1. CuAlSn2P4 in Pc, (010) surface, from the bulk band edges: ML-HSE ionization potential 5.33 eV
2. Al3CdSb5 in P2221, (170) surface plane, from the bulk band edges: ML-r2SCAN+rVV10 ionization potential 4.89 eV
3. calcium borohydride diammoniate in Pbcn, (130) surface plane, from the bulk band edges: ML-r2SCAN+rVV10 ionization potential 7.10 eV
4. N2Te3 in Pbcn, (100) surface, from the bulk band edges: ML-HSE ionization potential 5.02 eV
5. Cs4F10Mg3 in Cmce, (010) surface plane, from the bulk band edges: ML-r²SCAN ionization potential 6.52 eV
6. Ca3Ta2O8 in C2/c, (10-1) surface, from the bulk band edges: ML-HSE ionization potential 7.12 eV
7. AgNi2Se4V in P-42m, (111) surface plane, from the bulk band edges: ML-HSE ionization potential 5.84 eV
8. LaBS3 in Cmmm, (010) surface, from the bulk band edges: ML-HSE ionization potential 6.56 eV
9. magnesium silicon arsenide in P-42c, (116) surface plane, from the bulk band edges: ML-r2SCAN+rVV10 ionization potential 5.20 eV
10. Br6KMgY in P-31c, (0001) surface plane, from the bulk band edges: ML-r2SCAN+rVV10 ionization potential 6.55 eV
11. CuTa3O8 in P2221, (110) surface, from the bulk band edges: ML-HSE ionization potential 6.96 eV
12. CuPS in Pnma, (011) surface plane, from the bulk band edges: ML-HSE ionization potential 5.41 eV
13. O5Rb4Sc2 in C2/c, (010) surface plane, from the bulk band edges: ML-r2SCAN+U ionization potential 3.16 eV
14. BaF7Ta in P21/m, (10-1) surface plane, from the bulk band edges: ML-HSE ionization potential 10.90 eV
15. Ca2S4Sn in P-4, (110) surface plane, from the bulk band edges: ML-r2SCAN+rVV10 ionization potential 6.07 eV
16. SrAl2SiO3P2 in P212121, (001) surface, from the bulk band edges: ML-r²SCAN ionization potential 4.73 eV
17. As4O12Si3 in I-43d, (110) surface plane, from the bulk band edges: ML-r²SCAN ionization potential 7.37 eV
18. Ca3Fe3N5 in P-1, (01-2) surface plane, from the bulk band edges: ML-r²SCAN ionization potential 3.24 eV
19. Ag2F6Th in P321, (10-11) surface plane, from the bulk band edges: ML-HSE ionization potential 7.97 eV
20. cesium copper trichloride in C2221, (011) surface plane, from the bulk band edges: ML-r2SCAN+rVV10 ionization potential 6.53 eV
21. HgC12N2H10Br2 in P-1, (10-3) surface, from the bulk band edges: ML-r2SCAN+rVV10 ionization potential 6.30 eV
22. CsSr2PaO5 in P321, (10-10) surface, from the bulk band edges: ML-r²SCAN ionization potential 3.66 eV
23. Ca3Fe2K2O9Si in I4/mmm, (105) surface plane, from the bulk band edges: ML-HSE ionization potential 4.71 eV
24. thallium hafnium chloride in Fm-3m, (100) surface plane, from the bulk band edges: ML-r2SCAN+rVV10 ionization potential 7.18 eV
25. cobalt gallate in Fd-3m, (100) surface plane, from the bulk band edges: ML-r2SCAN+U ionization potential 6.00 eV
26. Cu2InLaO5 in C2221, (001) surface plane, from the bulk band edges: ML-r²SCAN ionization potential 4.35 eV
27. Rb2S4SnU in P2/m, (001) surface plane, from the bulk band edges: ML-r2SCAN+rVV10 ionization potential 2.07 eV
28. EuRbSb in P4/nmm, (001) surface plane, from the bulk band edges: ML-HSE ionization potential 2.39 eV
29. Li3NpPb2S6 in C2/m, (101) surface plane, from the bulk band edges: ML-HSE ionization potential 5.46 eV
30. FFeS in C2/m, (110) surface plane, from the bulk band edges: ML-r²SCAN ionization potential 6.41 eV
31. AgBaFTe in P4/nmm, (102) surface plane, from the bulk band edges: ML-r²SCAN ionization potential 4.08 eV
32. N6SrTi2Zr2 in I4/mmm, (001) surface plane, from the bulk band edges: ML-HSE ionization potential 2.79 eV